Machine-learning estimates, not calculations

| crystal | symmetry | system | method | result |
|---|---|---|---|---|
| zinc-blende ZnSe | - | C atom at an interstitial site in the 0 charge state | surrogate HSE06 | migration barrier 1.16 eV |
| Al2O3 | - | interstitially diffusing Ge in the -2 charge state, θ-phase | estimated r2SCAN | energy barrier for diffusion (excluding formation) 0.68 eV |
| α-quartz SiO2 | - | interstitial Cr with charge +3 | surrogate HSE06 | migration barrier 0.46 eV |
| C | Fd-3m | migration of interstitial Be, diamond-cubic, charge +2 | ML-estimated HSE06 | rate-limiting migration barrier 1.34 eV |
| orthorhombic YF3 | - | B(i) in the +3 charge state | ML-HSE06 | migration barrier 1.1 eV |
| WS2 | - | As(i), q = +1, bulk 2H | ML-estimated r2SCAN | long-range migration barrier 0.95 eV |
| BAs | F-43m | H_int with charge +1, zinc-blende | ML-predicted HSE06 | rate-limiting migration barrier 0.61 eV |
| ZrSiO4 | - | interstitial Pd atom carrying total charge 0, zircon-type | ML-estimated HSE06 | kinetic barrier to long-range diffusion 0.09 eV |
| CaF2 | Fm-3m | Be_Ca–V_Ca complex with charge -2, fluorite-type | ML-estimated r2SCAN | migration energy 1.36 eV |
| Sc2O3 | Ia-3 | Fe migration by the interstitial mechanism, bixbyite, charge +2 | estimated r2SCAN | migration barrier 1.39 eV |
| SiC | - | interstitially diffusing Co, q = +1, 3C | estimated r2SCAN | migration energy 2.77 eV |
| YOF | R-3m | interstitially diffusing Pd carrying total charge +1, rhombohedral | surrogate HSE06 | long-range migration barrier 1.66 eV |
| W | Im-3m | vacancy-mediated H_W (V_W partner), bcc | ML-r2SCAN | migration energy 1.28 eV |
| GeO2 | P42/mnm | Fe migration by the interstitial mechanism, rutile, charge +2 | ML-estimated r2SCAN | migration energy 0.81 eV |
| InGaAs2 | - | Mn atom at an interstitial site in charge state +3, ordered zinc-blende | surrogate r2SCAN | activation energy for migration 0.81 eV |
| GaSb | F-43m | Ca_int, q = +2, zinc-blende | ML-HSE06 | long-range migration barrier 1.29 eV |